- rhombohedral B24ScZr in R-3m, #166: ML-r²SCAN permittivity at 633 nm (ε1) 5.2
- hexagonal B3C3Li2 in P63/mcm, #193: ML-r²SCAN density 2.09 g/cm³